- rhombohedral LuCrO3 (01-12) surface [R-3c]: ML-r2SCAN estimated surface gap 1.84 eV
- monoclinic TlRbO (001) surface [C2/m]: ML-r2SCAN estimated surface gap 1.51 eV
- trigonal Mg2SrP2 (0001) surface [P-3m1]: ML-r²SCAN+rVV10 estimated surface gap 1.76 eV
- rhombohedral RhLiO2 (0001) surface [R-3m]: ML-r2SCAN estimated surface gap 1.79 eV
- monoclinic MgCuF4 (10-1) surface [C2/m]: ML-r²SCAN+U estimated surface gap 1.57 eV
- Al2NiMnO6 [R-3], (10-11) surface: ML-r²SCAN+U estimated surface gap 1.22 eV
- triclinic ordered Sb2Te2.625S0.375 (100) surface [P-1]: ML-r²SCAN+rVV10 estimated surface gap 0.51 eV
- Pb2MgO3 [Pnma], (100) surface: ML-r2SCAN estimated surface gap 1.99 eV
- orthorhombic CrFeCuAgO4 (011) surface [Pmc2_1]: ML-r²SCAN+U estimated surface gap 0.81 eV
- rhombohedral InBP2 (11-20) surface [R3m]: ML-r2SCAN estimated surface gap 0.80 eV
- CsKAg2Te2 [P-3m1], (01-14) surface: ML-r²SCAN+rVV10 estimated surface gap 0.97 eV
- LaAg3P2S8 [C2/c], (001) surface: ML-r2SCAN estimated surface gap 2.12 eV
- LiMg(CO3)F [P-62m], (10-10) surface: ML-r2SCAN estimated surface gap 4.92 eV
- tetragonal TiCu4Se4 (001) surface [I-42m]: ML-r2SCAN estimated surface gap 1.08 eV
- ScN [F-43m], (110) surface: ML-r2SCAN estimated surface gap 1.71 eV
- tetragonal Al4BaAs2O12 (001) surface [I4/m]: ML-r2SCAN estimated surface gap 3.32 eV
- orthorhombic MnBaO2S (131) surface [Cmcm]: ML-r2SCAN estimated surface gap 0.73 eV
- hexagonal BiNaRb2 (0001) surface [P6_3/mmc]: ML-r2SCAN estimated surface gap 0.29 eV
- monoclinic VNb3O10 (20-1) surface [C2/c]: ML-r2SCAN estimated surface gap 1.54 eV
- Bi9Sb3TeMo2Os3O36 [I-4], (100) surface: ML-r2SCAN estimated surface gap 0.55 eV
- hexagonal Pb2Cu3La9S19 (11-20) surface [P6_3cm]: ML-r2SCAN estimated surface gap 0.59 eV
- SrPtTeO6 [P312], (0001) surface: ML-r2SCAN estimated surface gap 2.36 eV
- triclinic Tl9Mn6Cs2As33Cl2 (1-10) surface [P1]: ML-r²SCAN+rVV10 estimated surface gap 0.26 eV
- Ca3SF3 [R-3], (10-10) surface: ML-r2SCAN estimated surface gap 0.80 eV